Estimates, from a fitted model

# ML-estimated relative permittivity; ML-estimated formation enthalpy [eV/atom]
BaI1.6Br0.4 | 9, -2.22
LiCr0.2Ga0.8Mo3O8 | 14, -2.13
Ni0.94Cu0.06PbGe3O9 | 13, -1.63
Ho2MnCdO6 | 18, -2.85
Pr6Li2Si3Cu3O19 | 14, -3.00
Pb0.94Mg0.06TiO3 | 100, -2.55
Ba2Yb0.94Sm0.06NbDy0.018O6.036 | 35, -3.47
Na1.21Ag0.79MoO4 | 8, -1.76
TaTiGaO6 | 36, -2.88
Na2CrGeO6 | 8, -1.93
Ba2Ce0.018Nb0.95O6.036Ta0.05Yb | 34, -3.46
Ba0.95Sr0.05Fe4O7 | 15, -2.00
Ba2NdTaO6 | 39, -3.42
BiMn2NbO6 | 38, -2.16
trigonal Sr5Ta2.7Nb1.3O15 (P-3m1) | 35, -3.30
Sr2Ti(GeO4)2 | 21, -2.77
Ca3ZrIr2O9 | 20, -2.49
Ba2Ce0.0175Sm0.0005HoNbO6.036 | 40, -3.44
HFeCl4 | 6.0, -0.90
Ca2NdTaO6 | 27, -3.46
Sr1.7Ca0.3TiO4 | 49, -3.39
Ca2CoGe2O7 | 12, -2.40
Ag2S2O7 | 10, -1.20
Al4Fe2O9 | 13, -2.86
Ba3O4 | 20, -2.59
Ca4LaTm6Co3S19 | 17, -1.94
Mn0.94Zn0.06Sb2O4 | 11, -1.66
NaHfAsS | 20, -1.35
Ca3Sb6O6Li8 | 16, -1.65
K4Na2Fe2O5 (C2/m) | 10, -1.58
Ba4La2Cu2O9 | 20, -2.71
Ge0.34Sr0.66MnO3 | 14, -2.42